crystal, symmetry, theory, result
CuInI4, I-4, ML-r2SCAN+rVV10, effective mass of a hole (m*_h) 1.9 m_e
C17H20N2O, P1, ML-r2SCAN+rVV10, effective mass of a hole (m*_h) 10 m_e
MnRh₆OF₁₄, Pmmn, ML-r2SCAN+U, effective mass of a hole (m*_h) 7 m_e
La2CdSnS5, P-1, ML-DFT-r2SCAN, effective mass of a hole (m*_h) 0.8 m_e
Si₈BC₆N, P2₁/m, "an ML model of a calculation of effective masses (r2SCAN on HSE06's structure, without spin-orbit coupling)", avg. m_h* 0.6 m_e
Bi₄SiSe₇, P3̄m1, "an ML model of a calculation of effective masses (r2SCAN on HSE06's structure, without spin-orbit coupling)", avg. m_h* 0.6 m_e
Sr₃Ca₂Mg₁₀O₁₅, P2₁/c, ML-DFT-r2SCAN, effective mass of a hole (m*_h) 2.5 m_e
C₁₇H₁₃FO₄Cl, P1̄, ML-r2SCAN+rVV10, effective mass of a hole (m*_h) 9 m_e